Machine-learning estimates, not calculations

cubic PtIn2 (110)/orthorhombic AlTaO4 (010) | surrogate r2SCAN+rVV10 (remark: this method failed a lab check: work of separation) | work of separation per unit area: 0.87 J/m^2
R-3m Y2C(10-14) on Fm-3m ScN(100) | surrogate r2SCAN+rVV10 (remark: this method failed a lab check: work of separation) | work of separation per unit area: 1.49 J/m^2
TiSi2 (001) (Fddd)/tetragonal MnPt (101) | surrogate r2SCAN+rVV10 | work of separation per unit area: 3.61 J/m^2
tetragonal InGaP2 (001) [zincblende (100)]/monoclinic Ba2ZnO3 (001) | surrogate r2SCAN+rVV10 | work of separation per unit area: 1.03 J/m^2
P6/mmm YB2(11-20) on Fm-3m NbN(100) | surrogate r2SCAN+rVV10 | work of separation per unit area: 2.39 J/m^2
hexagonal YSi2 (10-11)/cubic CsH (110) | surrogate r2SCAN+rVV10 (remark: this method failed a lab check: work of separation) | work of separation per unit area: 0.64 J/m^2
tetragonal Cr5B3 (001)/hexagonal Zn (10-10) | surrogate r2SCAN+rVV10 | work of separation per unit area: 3.93 J/m^2
Fd-3m SrPd2(111) on Cmc21 Mg2PN3(100) | surrogate r2SCAN+rVV10 (remark: this method failed a lab check: work of separation) | work of separation per unit area: 1.18 J/m^2
P63/mmc Cd(0001) on C2/m Ca3V2O8(201) | surrogate r2SCAN+rVV10 (remark: this method failed a lab check: work of separation) | work of separation per unit area: 0.51 J/m^2
cubic YPt3 (110)/orthorhombic ZnCl2 (010) | surrogate r2SCAN+rVV10 (remark: this method failed a lab check: work of separation) | work of separation per unit area: 1.58 J/m^2
tetragonal FePd (001)/tetragonal OsAl2 (001) | surrogate r2SCAN+rVV10 (remark: this method failed a lab check: work of separation) | work of separation per unit area: 3.88 J/m^2
tetragonal CoPt (100)/hexagonal Pd2Si (10-10) | surrogate r2SCAN+rVV10 | work of separation per unit area: 3.76 J/m^2
monoclinic Pt6Si5 (001)/cubic Ac (111) | surrogate r2SCAN+rVV10 | work of separation per unit area: 3.08 J/m^2
P63mc GaN(0001)B on Fm-3m Li2Te(111) | surrogate r2SCAN+rVV10 | work of separation per unit area: 1.4 J/m^2
cubic Bi2Ru2O7 (110)/hexagonal MnBi (10-10) | surrogate r2SCAN+rVV10 | work of separation per unit area: 1.71 J/m^2
In (101)/ReB2 (11−20) interface | surrogate r2SCAN+rVV10 (remark: this method has passed no lab check, and failed one on pairs that react) | interface separation energy: 2.57 J/m^2
cubic PrH2 (111)/trigonal MgCl2 (0001) | surrogate r2SCAN+rVV10 (remark: this method failed a lab check: work of separation) | work of separation per unit area: 0.19 J/m^2
orthorhombic ZrPtGe (100)/cubic RuS2 (100) | surrogate r2SCAN+rVV10 (remark: this method failed a lab check: work of separation) | work of separation per unit area: 3.17 J/m^2
Zr (0001)/LaGaO3 (100) interface | surrogate r2SCAN+rVV10 (remark: this method failed a lab check: a work of adhesion's change between two substrates) | interface separation energy: 3.22 J/m^2
Pbcn V2C(010) on P63/mmc BN(0001) | surrogate r2SCAN+rVV10 (remark: this method failed a lab check: work of separation) | work of separation per unit area: 1.06 J/m^2
cubic PrN (100)/cubic MgSc2S4 (100) | surrogate r2SCAN+rVV10 | work of separation per unit area: 0.87 J/m^2
cubic TiRe (100)/monoclinic CuAl (001) | surrogate r2SCAN+rVV10 | work of separation per unit area: 4.11 J/m^2
cubic NdCd (100)/tetragonal Sr3Ti2O7 (001) | surrogate r2SCAN+rVV10 (remark: this method failed a lab check: work of separation) | work of separation per unit area: 1.97 J/m^2
R-3m Sr2NI(0001) on I-42m Cu2ZnGeSe4(101) | surrogate r2SCAN+rVV10 | work of separation per unit area: 0.42 J/m^2